Machine-learning estimates, not calculations

Compound	Space group	Case	Theory	Result
4H-SiC	-	nearest-neighbor pair of Be in place of one C atom and a B_C substitution	ML-predicted HSE06	pair binding energy (B_C(0) + Be_C(+1) → B_C–Be_C(+1)) 1.27 eV
monoclinic ZrO2	P21/c	W on the Zr sublattice adjacent to Mg occupying one Zr site	estimated HSE06	pair binding energy for a Fermi level at the host's own trapped hole's level -0.22 eV
ZB GaAs	-	nearest-neighbor pair of a Cr_i interstitial and Hf replacing a Ga atom	ML-HSE06	neutral binding energy 0.31 eV
zinc-blende InP	-	nearest-neighbour pair of one K atom in an interstitial position and the Si-on-In substitution	ML-estimated HSE06	binding energy of the pair in charge state +2 -0.33 eV
HfZrO4	Pc	sulfur atom occupying an oxygen site beside rhenium substituting for hafnium, an ordered alloy	ML-estimated HSE06	binding energy (positive if they attract) (Re_Hf(+2) + S_O(0) → Re_Hf–S_O(+2)) 0.7 eV
zircon-type HfSiO4	-	Si_Hf substitutional defect and interstitial Na side by side	ML-predicted HSE06	binding energy (positive if they attract) (Si_Hf(-1) + Na_i(+1) → Si_Hf–Na_i(0)) 1.51 eV
wurtzite GaN	-	Cd in place of one Ga atom next to a Cu_i interstitial	ML-estimated HSE06	binding energy (positive if they attract) (Cd_Ga(-1) + Cu_i(+2) → Cd_Ga–Cu_i(+1)) 1.32 eV
monoclinic HfO2	-	F on the O site next to Na replacing a Hf atom	ML-estimated HSE06	binding energy for F_O(+1) + Na_Hf(0) → F_O–Na_Hf(+1) 0.71 eV
α-quartz SiO2	-	H interstitial and Ga at a site normally held by Si side by side	ML-HSE06	binding energy associated with Ga_Si(-1) + H_i(+1) → Ga_Si–H_i(0) 1.81 eV
diamond cubic Si	Fd-3m	B_Si-Li_i pair	estimated HSE06	fixed-charge binding energy (q = 0) 0.34 eV
InGaZnO4	P2/m	complex of a Fe atom occupying an In site and K in place of one Zn atom, an ordered alloy	ML-estimated HSE06	pair binding energy (Fe_In(+1) + K_Zn(+1) → Fe_In–K_Zn(+2)) 0.3 eV
2H-WS2	-	Ag on W's site next to a vacancy of W	surrogate HSE06	energy lowering upon pairing, Ag_W(-1) + v_W(-2) → Ag_W–v_W(-3) 0.89 eV
bixbyite Sc2O3	-	S_O-F_i complex	surrogate HSE06	binding energy (positive if they attract) (Fermi level at the conduction band's bottom) 0.41 eV
rutile GeO2	-	W_Ge-Ge_i pair	ML-predicted HSE06	Fermi-level-dependent binding energy at the valence band's top -2.59 eV
c-In2O3	-	complex of Li at an In site and a Cr atom at an interstitial site	surrogate HSE06	pair binding energy (Li_In(-1) + Cr_i(+3) → Li_In–Cr_i(+2)) 3.28 eV
wurtzite ZnO	P63mc	nearest-neighbour pair of a vacancy on the Zn sublattice and one Br atom in place of a host O atom	ML-predicted HSE06	energy released by the reaction Br_O(+1) + v_Zn(-2) → Br_O–v_Zn(-1) 2.22 eV
rutile TiO2	-	nearest-neighbour configuration of Be substituting for Ti and substitutional Fe on the Ti site	estimated HSE06	binding energy for all-neutral constituents 0.54 eV
tetragonal SrTiO3	-	Na on Sr's site next to interstitial Be	surrogate HSE06	energy lowering upon pairing, Na_Sr(-1) + Be_i(+2) → Na_Sr–Be_i(+1) 0.22 eV
beta-Ga2O3	-	O_i interstitial beside a N atom at an interstitial site	ML-estimated HSE06	fixed-charge binding energy (q = +2) 0.51 eV
α-Al2O3	-	calcium at an aluminum site paired with tin at an aluminum site	estimated HSE06	binding energy of the complex formed via Ca_Al(+1) + Sn_Al(+1) → Ca_Al–Sn_Al(+2) -0.04 eV
orthorhombic Si2N2O	-	nearest-neighbour configuration of a single Ca atom replacing Si and Cu occupying one Si site	surrogate HSE06	energy lowering upon pairing, Ca_Si(0) + Cu_Si(0) → Ca_Si–Cu_Si(0) 1.48 eV
bulk hexagonal BN	-	lithium replacing a boron atom paired with substitutional phosphorus on the nitrogen sublattice	ML-predicted HSE06	binding energy in the neutral charge state 3.26 eV
bulk 2H-MoS2	-	one O atom in place of a host S atom and one As atom in place of a host Mo atom on neighbouring sites	surrogate HSE06	stabilization energy of the pair in As_Mo(-1) + O_S(0) → As_Mo–O_S(-1) 0.22 eV
cubic BAs	F-43m	vanadium interstitial defect complexed with a vacancy on the B sublattice	estimated HSE06	binding energy (energy cost of separating the pair) for (V(B)-vanadium(i))⁰ from V(B)⁻¹ + vanadium(i)⁺¹ 2.3 eV
wurtzite AlN	-	Fe on Al's site next to Ti on Al's site	estimated HSE06	binding energy (positive if they attract) (Fermi level at mid-gap) 0.25 eV
germanium	-	Cr on Ge's site next to a vacancy of Ge	ML-predicted HSE06	defect-pair binding energy for Cr_Ge(0) + v_Ge(-1) → Cr_Ge–v_Ge(-1) 1.05 eV
diamond	-	N atom at an interstitial site beside a P atom occupying a C site	ML-estimated HSE06	binding energy for all-neutral constituents 3.33 eV
beta-Si3N4	P63/m	interstitial Li atom and the Ge_Si substitutional defect on neighbouring sites	ML-estimated HSE06	binding energy (positive if they attract) (between neutral defects) 0.77 eV